formula	functional	remark	result
amorphous As19Ge11Se70	ML-r²SCAN+D3	a learned potential made the glass	predicted band gap excluding tail states 1.75 eV
non-crystalline Si26.9Sr6Ti2.5O64.7	ML-HSE06	a learned potential made the glass	predicted band gap (tail states included) 4.72 eV
non-crystalline GaGeSe (atomic ratio Ga:Ge:Se = 18:16:66)	ML-r²SCAN+D3	a learned potential made the glass	predicted band gap excluding tail states 1.64 eV
amorphous Si39Mg36Al25 oxide	ML-r2SCAN	a learned potential made the glass	predicted band gap (tail states included) 4.21 eV
non-crystalline GeAsSe (atomic ratio Ge:As:Se = 11:16:73)	ML-HSE06	a learned potential made the glass	predicted band gap excluding tail states 2.30 eV
amorphous Sb20Ge11S44Se25	ML-HSE06	a learned potential made the glass	predicted band gap excluding tail states 2.29 eV
amorphous Se78La22 oxynitride with 16% N	ML-HSE06	a learned potential made the glass	predicted band gap (tail states included) 3.83 eV
non-crystalline Si24.6Ta4.7Al4O66.8	ML-r2SCAN	a learned potential made the glass	predicted band gap (tail states included) 3.95 eV
non-crystalline GaSiSeS (atomic ratio Ga:Si:Se:S = 8:13:64:15)	ML-HSE06	a learned potential made the glass	predicted band gap excluding tail states 2.24 eV
amorphous Sb14Ga16S70	ML-r²SCAN+D3	a learned potential made the glass	predicted band gap excluding tail states 1.46 eV
non-crystalline SiSeS (atomic ratio Si:Se:S = 16:30:54)	ML-r²SCAN+D3	a learned potential made the glass	predicted band gap excluding tail states 2.23 eV
amorphous Sr53Si41Mg6 oxide	ML-r2SCAN	a learned potential made the glass	predicted band gap (tail states included) 4.12 eV
non-crystalline GeAsTe (atomic ratio Ge:As:Te = 40:4:56)	ML-r²SCAN+D3	a learned potential made the glass	predicted band gap excluding tail states 0.93 eV
non-crystalline GeSeS (atomic ratio Ge:Se:S = 15:23:62)	ML-HSE06	a learned potential made the glass	predicted band gap excluding tail states 2.90 eV
non-crystalline Si18.2Al14.2La4O63.6	ML-r2SCAN	a learned potential made the glass	predicted band gap (tail states included) 4.29 eV
amorphous Ge24Sb4Te72	ML-r²SCAN+D3	a learned potential made the glass	predicted band gap excluding tail states 0.91 eV
non-crystalline Si–La–Ti–O–N (29.5 at.% Si, 5.9 at.% La, 1.5 at.% Ti, 48 at.% O and 15.2 at.% N)	ML-HSE06	a learned potential made the glass	predicted band gap (tail states included) 3.91 eV
non-crystalline Al30.1Sr12.3O57.5	ML-HSE06	a learned potential made the glass	predicted band gap (tail states included) 4.93 eV
amorphous Sb23Si26As10S41	ML-r²SCAN+D3	a learned potential made the glass	predicted band gap excluding tail states 1.70 eV
non-crystalline AlAsTeS (atomic ratio Al:As:Te:S = 11:39:23:27)	ML-HSE06	a learned potential made the glass	predicted band gap excluding tail states 1.79 eV
non-crystalline Si–Al–O–N (21.5 at.% Si, 16.2 at.% Al, 52.3 at.% O and 10 at.% N)	ML-r2SCAN	a learned potential made the glass	predicted band gap (tail states included) 3.82 eV
non-crystalline SbS (atomic ratio Sb:S = 47:53)	ML-HSE06	a learned potential made the glass	predicted band gap excluding tail states 2.02 eV
non-crystalline SbSe (atomic ratio Sb:Se = 31:69)	ML-HSE06	a learned potential made the glass	predicted band gap excluding tail states 1.41 eV
amorphous Sr55Si45 oxynitride with 13% N	ML-HSE06	a learned potential made the glass	predicted band gap (tail states included) 4.18 eV
amorphous Sb81La19 oxynitride with 23% N	ML-r2SCAN	a learned potential made the glass	predicted band gap (tail states included) 2.25 eV
amorphous Ga24Sb13Te49Se14	ML-HSE06	a learned potential made the glass	predicted band gap excluding tail states 1.60 eV
non-crystalline GeAsSe (atomic ratio Ge:As:Se = 18:10:72)	ML-HSE06	a learned potential made the glass	predicted band gap excluding tail states 2.37 eV
75SiO2–25Ta2O5 glass (mol%)	ML-r2SCAN	a learned potential made the glass	predicted band gap (tail states included) 4.08 eV
amorphous La47Si43Ti10 oxynitride with 36% N	ML-HSE06	a learned potential made the glass	predicted band gap (tail states included) 3.68 eV
non-crystalline Sc–Si–O–N (23.6 at.% Sc, 14.5 at.% Si, 57 at.% O and 5 at.% N)	ML-HSE06	a learned potential made the glass	predicted band gap (tail states included) 4.75 eV
non-crystalline Si28.8Sc5.5O65.8	ML-r2SCAN	a learned potential made the glass	predicted band gap (tail states included) 4.58 eV
non-crystalline GeAsSe (atomic ratio Ge:As:Se = 15:9:76)	ML-r²SCAN+D3	a learned potential made the glass	predicted band gap excluding tail states 1.75 eV